Neural-network predictions:

Calculations on Hf5Ge2C3 (space group R-3m) with ML-r2SCAN yield an E of 300 GPa.